Neural-network predictions

When crystalline Hf3AlN4 on amorphous SiO2 is calculated with ML-r2SCAN meta-GGA (remark: a learned potential made the glass), the rigid work of separation is 1.0 J/m2.

When a La3Si gate on amorphous hafnium oxide, interfacial oxygen 7 nm⁻² is calculated with ML-r2SCAN meta-GGA (remark: a learned potential made the glass), the rigid work of separation is 3.4 J/m2.

When a Rh3Mo gate on amorphous alumina is calculated with ML-r2SCAN meta-GGA (remark: a learned potential made the glass), the rigid work of separation is 1.5 J/m2.

When a Be3Ir gate on amorphous hafnium oxide is calculated with ML-r2SCAN meta-GGA (remark: a learned potential made the glass), the rigid work of separation is 3.6 J/m2.

We ran ML-r2SCAN meta-GGA on a Co3Rh gate on amorphous hafnium oxide (remark: a learned potential made the glass) and found that its rigid work of separation is 1.9 J/m2.

We ran ML-r2SCAN meta-GGA on OsFe on amorphous HfO2 (remark: a learned potential made the glass) and found that its rigid work of separation is 2.4 J/m2.

We ran ML-r2SCAN meta-GGA on a Hf3Pt gate on amorphous hafnium silicate (remark: a learned potential made the glass) and found that its rigid work of separation is 2.9 J/m2.

We ran ML-r2SCAN meta-GGA on Cd3Nb on amorphous HfO2 (remark: a learned potential made the glass) and found that its rigid work of separation is 0.8 J/m2.

When a crystalline Zr3WC4 gate on amorphous alumina is calculated with ML-r2SCAN meta-GGA (remark: a learned potential made the glass), the rigid work of separation is 1.4 J/m2.

When an AuBe gate on amorphous alumina is calculated with ML-r2SCAN meta-GGA (remark: a learned potential made the glass), the rigid work of separation is 2.2 J/m2.

When a RuY gate on amorphous zirconia is calculated with ML-r2SCAN meta-GGA (remark: a learned potential made the glass), the rigid work of separation is 3.7 J/m2.

We ran ML-r2SCAN meta-GGA on a Mo3Cd gate on amorphous alumina (remark: a learned potential made the glass) and found that its rigid work of separation is 1.0 J/m2.

We ran ML-r2SCAN meta-GGA on a CdMg gate on amorphous zirconia (remark: a learned potential made the glass) and found that its rigid work of separation is 1.7 J/m2.

We ran ML-r2SCAN meta-GGA on a GaMo gate on amorphous hafnium oxide (remark: a learned potential made the glass) and found that its rigid work of separation is 1.0 J/m2.

When MgMo on amorphous Al2O3 with 7 O/nm² between them is calculated with ML-r2SCAN meta-GGA (remark: a learned potential made the glass), the rigid work of separation is 2.5 J/m2.

We ran ML-r2SCAN meta-GGA on a Mo3Sn gate on amorphous hafnium oxide, interfacial oxygen 2 nm⁻² (remark: a learned potential made the glass) and found that its rigid work of separation is 2.0 J/m2.

When a crystalline hafnium nitride gate on amorphous zirconia is calculated with ML-r2SCAN meta-GGA (remark: a learned potential made the glass), the rigid work of separation is 3.2 J/m2.

We ran ML-r2SCAN meta-GGA on a Re3Ti gate on amorphous hafnium silicate, interfacial oxygen 7 nm⁻² (remark: a learned potential made the glass) and found that its rigid work of separation is 1.9 J/m2.

When a Re3Ti gate on amorphous hafnium oxide, interfacial oxygen 7 nm⁻² is calculated with ML-r2SCAN meta-GGA (remark: a learned potential made the glass), the rigid work of separation is 3.4 J/m2.

When a PtTa gate on amorphous hafnium silicate, interfacial oxygen 7 nm⁻² is calculated with ML-r2SCAN meta-GGA (remark: a learned potential made the glass), the rigid work of separation is 1.7 J/m2.

We ran ML-r2SCAN meta-GGA on largely disordered CaY on amorphous ZrO2 (remark: a learned potential made the glass) and found that its rigid work of separation is 4.6 J/m2.

We ran ML-r2SCAN meta-GGA on a crystalline Cr3Pt gate on amorphous hafnium oxide (remark: a learned potential made the glass) and found that its rigid work of separation is 3.0 J/m2.

We ran ML-r2SCAN meta-GGA on AgTi on amorphous HfO2 (remark: a learned potential made the glass) and found that its rigid work of separation is 2.2 J/m2.

When an In3Ru gate on amorphous hafnium oxide is calculated with ML-r2SCAN meta-GGA (remark: a learned potential made the glass), the rigid work of separation is 0.5 J/m2.